Output of a DFT surrogate for possibly hypothetical materials (not calculations).

Calculations on YGeRuO<sub>6</sub> (P312, trigonal) with ML-HSE06 yield a predicted band gap of 2.63 eV.
Calculations on Ba<sub>2</sub>Nb<sub>2</sub>In<sub>5</sub>Au<sub>11</sub> (C2/m, monoclinic) with ML-HSE06 yield a predicted band gap of 0.00 eV.
With ML-HSE06, we obtain for ZrNbO<sub>4</sub> (Cm, monoclinic) a predicted band gap of 1.13 eV.
Calculations on K<sub>2</sub>Li<sub>2</sub>Ti<sub>2</sub>Te<sub>3</sub>S<sub>3</sub> (C2/c, monoclinic) with ML-HSE06 yield a predicted band gap of 1.22 eV.